ordered Ca₃Al₁.₅In₄.₅Ag₅ [C2/m] by ML-DFT (r2SCAN) => plasma frequency 4.2 eV
Cs2MnF6 [I4/mmm], (112) surface, from the bulk band edges by ML-hybrid DFT (HSE06) => IP 9.6 eV
LaPo₃ [C2/m] by ML-DFT (r2SCAN) => estimated band gap 0.0 eV
LiCaIn₃GeS₄ (010) [Cm] by ML-DFT (r2SCAN) => IP 4.8 eV
K3Mn5CoP6O29 [P-1] by ML-r2SCAN+U => bulk elastic modulus 81 GPa
junction between KNbO₃ and KTaₓNb₁₋ₓO₃ (x = 0.5), strained to KTaO₃ (001) by an ML model of a dielectric-dependent hybrid + spin-orbit coupling (remark: this method failed a lab check) => valence band offset (KNbO₃ relative to KTa₀.₅Nb₀.₅O₃) 0.1 eV
junction between AlAs₁₋ₓSbₓ (x = 0.3125) and InP, strained to InP (110) by ML-HSE06 + spin-orbit coupling (remark: this method failed a lab check) => conduction band offset (InP relative to AlAs₀.₆₈₇₅Sb₀.₃₁₂₅) -0.6 eV
ScPd₃Al₂ [P4/mmm] by ML-DFT (r2SCAN) => plasma frequency 5.9 eV
AlRuBi [I4/mmm] by ML-DFT (r2SCAN) => shear modulus 30 GPa
4H-SiC covered by a-Al₀.₉Mg₀.₁O₁.₀₅N₀.₂₆ by ML-r2SCAN with hybrid band edges (remark: a learned potential made the glass; this method failed a lab check) => conduction band offset (Al₀.₉Mg₀.₁O₁.₀₅N₀.₂₆ relative to 4H-SiC) 0.6 eV
RbTl₂Br₃ (10-11) [P-3m1] by ML-DFT (r2SCAN) => E_surf 0.1 J/m²
HfTaV4Au4C4 [Pmmm], (112) surface by an ML model of the study of adsorption in HSE06+D4 (starting from r2SCAN's structures) => ΔE_O* (HSE06+D4) -1.7 eV
interface between Al (001) and Hf-terminated SrHfO₃ (010) by ML-r2SCAN+rVV10 with HSE06 band edges => n-type barrier height 1.7 eV
CaZr3Sc6N4 [P-4m2], Zr and Ca on each other's sites, charge: 0 by ML-DFT (r2SCAN) => formation energy of a pair of neighbouring anti-site defects 0.4 eV
Mg₄(BH₄)(BO₃)₂F [Pm] by ML-r2SCAN+rVV10 => electron effective mass m* 0.8 m_0
ScCr₄B₅ (20-21) [P6₃/mmc] by ML-DFT (r2SCAN) => E_surf 2.8 J/m²
thorium tungstate [C2/m] by ML-r2SCAN+rVV10 => m_h 4 m_0
Mg₂Ir₅GaB₂ [P4/mbm], neutral magnesium vacancy (V(Mg)), Mg-rich conditions by ML-DFT (r2SCAN) => ΔE_f 3.0 eV
Lu4TaCd3O2F19 [I-43m] by ML-DFT (PBEsol) => bulk elastic modulus 103 GPa
YGaTe₂ [P2₁/m] by ML-DD-RSH-CAM with spin-orbit coupling => estimated band gap 1.1 eV
Zr4Zn8Ga2Ag3Au3 [P-6m2] by ML-DFT (r2SCAN) => estimated band gap 0.0 eV
Zn₂CaO₃ (001) [Immm] by ML-DFT (r2SCAN) => IP 4.5 eV
Rb₄Hf₂B₇N₇F₁₂ [P3], sulfur-for-fluorine substitution (S(F)) by ML-hybrid DFT (HSE06) (remark: further charges may be stable) => ε(+1/0) − E_v 1.7 eV
NaAgSe (001) [P4/nmm], from the bulk band edges by ML-hybrid DFT (HSE06) => IP 3.8 eV